UEuLiO5 (C2/c, monoclinic)
functional: ML-r2SCAN shifted to the HSE06 gap
predicted offset of the absorption onset above the band gap: 0.131 eV

HfZrNb2Zn2 (Fm-3m)
functional: ML-r2SCAN meta-GGA
interband part of Im ε(ω) at a photon energy of 1.25 eV: 34.2